Properties predicted by machine learning for known or invented materials (not calculations):

| formula | symmetry | method | separation between the lowest conduction band and the next one of the same spin [eV] |
|---|---|---|---|
| TaYNi₂O₆ | P2₁/c | ML-DFT-r2SCAN | 0.01 |
| Fe4P6O12S | I-43m | ML-DFT-r2SCAN | 0.02 |
| CsLiGd2O4 | Cmcm | ML-DFT-r2SCAN | 0.08 |
| Cu₂AcO₄ | C2/c | ML-DFT-r2SCAN | 0.22 |
| Mo₂GdO₄ | I4₁/a | ML-DFT-r2SCAN | 0.04 |
| W₄NiY₄Sr₃O₁₈ | P-1 | ML-r2SCAN+U | 0.04 |
| OsRbCsBrCl₅ | I4mm | ML-r2SCAN+rVV10 | 0.00 |
| Np₂LaNa₃Te₆ | C2/m | ML-r2SCAN+rVV10 | 0.12 |
| BCoCl₆ | P-1 | ML-r2SCAN+U | 0.05 |
| LaVO₈S₂ | P-1 | ML-DFT-r2SCAN | 0.31 |
| CrZnO₂ | C2/m | ML-r2SCAN+U | 0.88 |
| CoPtC₆N₆ | Fm-3m | ML-DFT-r2SCAN | 0.09 |